Machine-learning estimates for real and hypothetical materials

Calculations on Mg2AlNbO6 in R3 (temperature: 300) with ML-DFT (r2SCAN) yield a mean lattice thermal conductivity with one isotope of each element at 300 K by the Boltzmann equation in r2SCAN of 8.7 W/(m K). With ML-DFT (r2SCAN), we obtain for LaVO4 in P4/mmm, no. 123 (temperature: 300 K) an isotopically pure lattice thermal conductivity of 7.4 W/(m K). With ML-DFT (r2SCAN), we obtain for ZnAl2Ge2O8 in Cccm, no. 66 (temperature: 300 K) an isotopically pure lattice thermal conductivity of 6.3 W/(m K). With ML-DFT (r2SCAN), we obtain for ScAl3Si3C6 in P21, no. 4 (temperature: 300 K) an isotopically pure lattice thermal conductivity of 34 W/(m K).